Machine-learning estimates, not calculations

* orthorhombic Ge2ON2(110)/tetragonal ThOSe(001): ML-r²SCAN+rVV10 work of interfacial separation 0.46 J/m²
* Fd-3m Si(111) on C2/m Ga2O3(100): ML-r²SCAN+rVV10 work of interfacial separation 1.06 J/m²